compound & space group & functional & result \\
\hline
CaLaSi$_{2}$ & #123 & ML-DFT (r2SCAN) & plasma energy ħω_p 3.38 eV \\
VPd$_{8}$Au$_{2}$ & #12 & ML-DFT (r2SCAN) & plasma energy ħω_p 3.10 eV \\
Y16Ni3Ag9Rh4 & Pmm2 & ML-DFT (r2SCAN) & plasma energy ħω_p 2.83 eV \\
Lu7Zr8N16 & Cmcm & ML-DFT (r2SCAN) & plasma energy ħω_p 3.16 eV \\
Pt$_{4}$ZnSi$_{3}$ & #146 & ML-DFT (r2SCAN) & plasma energy ħω_p 2.82 eV \\
Sc$_{9}$Ti$_{8}$C$_{3}$O$_{26}$ & #156 & ML-DFT (r2SCAN) & plasma energy ħω_p 0.75 eV \\
RbRu$_{8}$ & #70 & ML-DFT (r2SCAN) & plasma energy ħω_p 3.99 eV \\
Hf$_{4}$TiZn & #123 & ML-DFT (r2SCAN) & plasma energy ħω_p 3.18 eV \\
ScCaNi2 & C2/c & ML-DFT (r2SCAN) & plasma energy ħω_p 3.17 eV \\
TmRhP & P63/mmc & ML-DFT (r2SCAN) & plasma energy ħω_p 5.10 eV \\
La$_{6}$Mg$_{5}$Bi & #71 & ML-DFT (r2SCAN) & plasma energy ħω_p 2.21 eV \\
MgZr$_{4}$S$_{8}$ & #216 & ML-DFT (r2SCAN) & plasma energy ħω_p 2.48 eV \\
YMgRh$_{4}$Al$_{2}$ & #166 & ML-DFT (r2SCAN) & plasma energy ħω_p 4.15 eV \\
YCu4In6 & I-42m & ML-DFT (r2SCAN) & plasma energy ħω_p 4.04 eV \\
Sc$_{2}$WB$_{3}$ & #63 & ML-DFT (r2SCAN) & plasma energy ħω_p 3.37 eV \\
CsAu3Ga2 & Pnma & ML-DFT (r2SCAN) & plasma energy ħω_p 2.87 eV \\
Ti$_{3}$Au$_{4}$Mg$_{2}$ & #123 & ML-DFT (r2SCAN) & plasma energy ħω_p 3.99 eV \\
Zr3NbN4 & Pm-3m & ML-DFT (r2SCAN) & unscreened plasma frequency ω$_{p}$ from the r²SCAN functional 8.38 eV \\
La$_{8}$Y$_{4}$Zr$_{2}$SiPt$_{9}$ & #43 & an ML model of the bands' velocities (r2SCAN, with PBEsol's spin-orbit correction) & unscreened plasma frequency ω$_{p}$ from the r²SCAN functional 1.77 eV \\
La$_{3}$NiB$_{7}$ & #63 & ML-DFT (r2SCAN) & plasma energy ħω_p 2.17 eV \\
Sr$_{2}$MnGaFeSe$_{7}$ & #166 & ML-r2SCAN+rVV10 & plasma energy ħω_p 1.34 eV \\
CuSe & #129 & ML-r2SCAN+rVV10 & plasma energy ħω_p 4.33 eV \\
Cu2AgP2 & P21/c & ML-r2SCAN+rVV10 & plasma energy ħω_p 2.72 eV \\
Mg$_{3}$Sn$_{2}$Pt$_{2}$ & #12 & ML-DFT (r2SCAN) & plasma energy ħω_p 5.12 eV \\
NbNi2Ge2 & C2/c & ML-DFT (r2SCAN) & plasma energy ħω_p 2.88 eV \\
InSb$_{2}$Se & #160 & ML-r2SCAN+rVV10 & plasma energy ħω_p 4.34 eV \\
MnCo$_{2}$In$_{2}$ & #71 & ML-DFT (r2SCAN) & plasma energy ħω_p 3.77 eV \\
Ti$_{5}$Se$_{8}$ & #12 & ML-DFT (r2SCAN) & plasma energy ħω_p 1.76 eV \\
BaCuSi2 & Pmmn & ML-DFT (r2SCAN) & plasma energy ħω_p 3.61 eV \\
Ti3Pt2Si3 & Cmcm & ML-DFT (r2SCAN) & plasma energy ħω_p 2.68 eV \\
La$_{3}$Mg$_{7}$Ge$_{4}$ & #73 & ML-DFT (r2SCAN) & plasma energy ħω_p 2.08 eV \\
LaY3Mg & C2/m & ML-DFT (r2SCAN) & plasma energy ħω_p 1.82 eV \\